At the ML-r2SCAN level, ZnRhNiHf (space group P4mm, no. 99) shows a magnon band width of 314 meV.

According to ML-r2SCAN, In6ZnScMg4Y6 (space group P4/mmm, no. 123) has an interband ε2 at 1 eV of 34.

According to ML-r²SCAN shifted to the HSE06 gap, W2In3CaNaO12 (space group C2/m, no. 12) has a direct absorption onset at α = 10 μm⁻¹ of 4.8 eV.

At the ML-r2SCAN level, ScY3P4 (space group Pm-3m, no. 221) shows a visible light transmission (VLT) through a 10 nm film of 39 %.

According to ML-r²SCAN+U, Mg2CoO2(BO3) (space group Pbam) has an elastic constant C66 of 101 GPa.

According to ML-r²SCAN+U, NbCr2Ba3O9 (space group P-3m1, no. 164) has a DOS spin polarization at EF of 92 %.

According to ML-r2SCAN, Ga2BaH2 (space group P-3m1, no. 164) has an interband ε2 at 1.25 eV of 10.

According to ML-r²SCAN+rVV10, Pm-3m Ni3Ge(100) on Fm-3m Au(111) has a work function difference (Ni3Ge minus Au) of -0.3 eV.

According to ML-r2SCAN, Zn5La2Si (space group Cmcm, no. 63) has an interband ε2 at 0.5 eV of 61.

At the ML-HSE06 level, ThCu2Sr2Se5 (space group P-31m, no. 162) shows an estimated lowest direct energy gap with spin–orbit effects of 1.8 eV.

According to ML-r2SCAN, InFe2Sr2 (space group Immm, no. 71) has a calculated density of 5.1 g/cm³.

According to ML-r²SCAN+rVV10, Fm-3m K2Te(111) with a Fm-3m CaO(100) overlayer has a shortest nearest-neighbour distance across the interface of 2.8 angstrom.